Surrogate-model predictions

When the As_Y–O_i center in cubic Y2O3 [Ia-3] is calculated with surrogate HSE06, the association energy for Fermi level at the conduction band minimum (positive means attraction) is -1.57 eV.
When the Al_La–Li_i center in hexagonal La2O3 is calculated with ML-estimated HSE06, the association energy for Fermi level in the middle of the gap (positive means attraction) is 0.52 eV.
When As on C's site next to interstitial Li in C [Fd-3m] is calculated with ML-predicted HSE06, the association energy for As_C (q = +1) + Li_i (q = 0) → (As_C-Li_i) (q = +1) (positive means attraction) is 1.02 eV.
We ran estimated HSE06 on the Ti_Mg–Zr_Mg center in MgO and found that its association energy for Ti_Mg (q = +1) + Zr_Mg (q = +2) → (Ti_Mg-Zr_Mg) (q = +3) (positive means attraction) is -0.72 eV.